ML-r2SCAN predicts that Ca2IrO6Sb in P21/c (absolute temperature 300 K) has an isotopically pure lattice thermal conductivity of 6.7 W/(m K).